Estimates, from a fitted model

For each compound: ML-estimated band gap energy [electron volts]; ML-estimated Young's modulus [GPa]; ML-estimated thermal conductivity [W/(m K)]; ML-estimated bulk modulus K [GPa]; ML-estimated ΔH_f [eV per atom]
Ba2Ti0.8Fe0.2S4: 1.11, 52, 0.77, 45.3, -2.02
K4Si3B6O17: 7.39, 120, 3.34, 69, -2.81
AgYb0.95Ce0.05P2S6: 1.79, 42, 1.59, 34.0, -0.82
CdSn0.3Si0.7P2: 2.00, 100, 5.8, 80, -0.25
Bi0.08Sb0.92SI: 1.80, 27, 0.78, 20.5, -0.32
Na2Si0.92Ge0.08O3: 5.76, 80, 2.74, 63, -2.65
KSr2Ta3O10 (P21/m): 3.84, 160, 2.02, 101, -3.16
Hg0.9Cd0.1Te: 0.15, 37, 0.93, 43.6, -0.20
MgW6O13: 0.96, 230, 6.5, 209, -2.09
Cs0.99Rb0.01ReO4: 4.62, 20, 1.52, 17.3, -1.93
LiBe2GaO4: 6.78, 200, 16.1, 134, -2.71
P2S3: 3.11, 27, 2.91, 13.7, -0.25
AlBr3NCl3: 2.83, 11, 1.03, 7.6, -0.72
C4Co3HSe: 1.33, 100, 7.8, 77, 0.18
Na0.02Li0.98CaN: 2.21, 100, 4.72, 73, -0.75
Ba0.1Cu0.9O: 1.13, 110, 3.20, 105, -1.00
SrCl3N3O7: 4.36, 20, 1.07, 17.4, -0.81
FPbS3: 2.15, 36, 0.77, 30.4, -0.69
Sr4As2S (I-42d): 1.54, 65, 1.10, 44.1, -1.58
CdAg2SnSe4: 1.05, 36, 0.80, 45.4, -0.38
KH3Se1.12Si0.88O6: 5.46, 49, 1.35, 27.6, -1.62
cubic K0.8Co2.2O4 (Fd-3m): 1.12, 110, 5.4, 102, -1.39
Ti16BiO44 (R-3): 2.55, 120, 3.14, 95, -2.74
K3Nb2Te11As: 0.84, 25, 0.67, 19.1, -0.54